Estimated by a model fitted to DFT

{"compound": "Pm-3m ErMg(100)/P63/mcm Ta5N6(10-10) interface", "method": "ML-estimated r2SCAN+rVV10", "W_sep [J/m^2]": 4.69}